Estimated by a model fitted to DFT

estimated HSE06 run on hafnon, HfSiO4, first-neighbour pair formed by Na substituting for Si and the Na-on-Hf substitution (remark: shallow levels aren't counted) finished: (-2/-3) level measured from the valence band maximum = 2.47 eV
ML-estimated HSE06 run on α-Al2O3 in R-3c, Sn substituting for Al next to Zn at an Al site (remark: shallow levels aren't counted) finished: +1/0 charge-state transition energy above the VBM = 0.5 eV
surrogate HSE06 run on monoclinic HfO2, Li on Hf's site next to Mg on Hf's site (remark: shallow levels aren't counted) finished: transition level above valence band (-1/-3) = 1.72 eV
ML-HSE06 run on alpha-quartz GeO2 in P3121, nearest-neighbour pair of the Mg_Ge substitutional defect and P substituting for Ge (remark: shallow levels aren't counted) finished: energy of the +1/0 transition above the valence band top = 1.91 eV
ML-predicted HSE06 run on CuAu-I ordered InGaAs2 in P-4m2, Al_Ga-Cr_i pair, an ordered alloy (remark: shallow levels aren't counted) finished: +2/+1 ionization level above the VBM = 0.09 eV
surrogate HSE06 run on bromellite (BeO), Ga on Be's site next to Ti on Be's site (remark: shallow levels aren't counted) finished: thermodynamic charge transition level (+1/-1) from the valence band = 6.92 eV
ML-predicted HSE06 run on monoclinic Ga2O3, one Mo atom in place of a host Ga atom immediately neighbouring the Zn_Ga substitutional defect (remark: shallow levels aren't counted) finished: +1/0 level, VBM-referenced = 2.48 eV
ML-predicted HSE06 run on alpha-quartz SiO2, nearest-neighbour configuration of one H atom in an interstitial position and the Ca_Si substitutional defect (remark: shallow levels aren't counted) finished: energy of the +1/0 transition above the valence band top = 1.54 eV
surrogate HSE06 run on 4H-SiC, Cl on Si's site next to Si on C's site (remark: shallow levels aren't counted) finished: transition level for +3/+2 relative to the VBM = 0.72 eV
ML-predicted HSE06 run on wurtzite AlN in P63mc, zirconium in place of one aluminum atom paired with a Cl_i interstitial (remark: shallow levels aren't counted) finished: transition level above valence band (-1/-2) = 5.49 eV
ML-estimated HSE06 run on fluorite CaF2, Be_i interstitial beside a Cl atom occupying a F site (remark: shallow levels aren't counted) finished: energy of the +3/+2 transition above the valence band top = 0.67 eV
surrogate HSE06 run on cubic Y2O3, nearest-neighbor pair of substitutional Sr on the Y sublattice and Ca substituting for Y (remark: shallow levels aren't counted) finished: thermodynamic 0/-1 level above the valence band = 0.96 eV
ML-HSE06 run on Hf0.5Zr0.5O2 in hafnia's polar orthorhombic form, with Hf and Zr in alternate (001) planes, As_O-Sc_Hf pair (remark: shallow levels aren't counted) finished: +6/+4 thermodynamic level (from VBM) = 1.24 eV
surrogate HSE06 run on ZrSiO4 in I41/amd, P_Si substitution beside substitutional manganese on the zirconium sublattice (remark: shallow levels aren't counted) finished: transition level above valence band (+1/0) = 2.2 eV
ML-HSE06 run on zinc-blende GaAs, substitutional Sn on the Ga site and substitutional Na on the Ga site side by side (remark: shallow levels aren't counted) finished: ε(0/-1) referenced to the valence band edge = 0.09 eV
surrogate HSE06 run on h-BN in P63/mmc, Ta at a site normally held by B immediately neighbouring Si on the B sublattice (remark: shallow levels aren't counted) finished: ε(0/-1) above the valence band maximum = 3.99 eV
ML-HSE06 run on fluorite CeO2, Fe_Ce-O_Ce complex (remark: shallow levels aren't counted) finished: -4/-5 ionization level above the VBM = 3.4 eV
ML-estimated HSE06 run on orthorhombic Si2N2O, La on Si's site next to interstitial Ni (remark: shallow levels aren't counted) finished: thermodynamic charge transition level (-1/-3) from the valence band = 6.53 eV
ML-HSE06 run on crystalline InGaZnO4, with Ga and Zn ordered in rows, complex of an empty Zn lattice site and the As_In substitutional defect at nearest-neighbour separation (remark: shallow levels aren't counted) finished: thermodynamic charge transition level (+1/0) from the valence band = 0.64 eV
ML-predicted HSE06 run on diamond cubic Si in Fd-3m, Al on Si's site next to Ga on Si's site (remark: shallow levels aren't counted) finished: ε(-1/-2) referenced to the valence band edge = 0.85 eV
ML-HSE06 run on wurtzite GaN in P63mc, complex of a Li atom occupying a Ga site and a Sn_Ga substitution (remark: shallow levels aren't counted) finished: thermodynamic +1/0 level above the valence band = 0.22 eV
ML-predicted HSE06 run on hexagonal La2O3, Mg_La substitution next to the O vacancy (remark: shallow levels aren't counted) finished: transition level above valence band (-1/-3) = 5.15 eV
ML-estimated HSE06 run on 3C-GaP, Si_Ga-W_Ga pair (remark: shallow levels aren't counted) finished: ε(+3/+2) referenced to the valence band edge = 0.2 eV
ML-estimated HSE06 run on monoclinic ZrO2, Sr on Zr's site next to interstitial Li (remark: shallow levels aren't counted) finished: ε(+1/-1) above the valence band maximum = 1.16 eV
estimated HSE06 run on bixbyite In2O3, Zn on In's site next to a vacancy of In (remark: shallow levels aren't counted) finished: transition level above valence band (-1/-4) = 2.58 eV
ML-estimated HSE06 run on zinc-blende ZnTe, As on Te's site next to interstitial N (remark: shallow levels aren't counted) finished: ε(+1/0) referenced to the valence band edge = 0.05 eV
ML-predicted HSE06 run on wurtzite ZnO, Nb at a site normally held by Zn and P on the Zn sublattice side by side (remark: shallow levels aren't counted) finished: +3/+2 thermodynamic level (from VBM) = 1.59 eV
ML-HSE06 run on zinc-blende AlAs, substitutional N on the As sublattice next to a Ti_Al substitution (remark: shallow levels aren't counted) finished: (+1/0) level measured from the valence band maximum = 0.74 eV
ML-HSE06 run on alpha-Ge, nearest-neighbour configuration of a vacant Ge site and the Zn-on-Ge substitution (remark: shallow levels aren't counted) finished: transition level above valence band (-2/-3) = 0.64 eV
ML-HSE06 run on rutile TiO2 in P42/mnm, Sb_Ti-F_i pair (remark: shallow levels aren't counted) finished: ε(+2/+1) above the valence band maximum = 0.37 eV
surrogate HSE06 run on MgO in Fm-3m, N at a site normally held by O adjacent to the Re-on-Mg substitution (remark: shallow levels aren't counted) finished: +1/0 thermodynamic level (from VBM) = 4.19 eV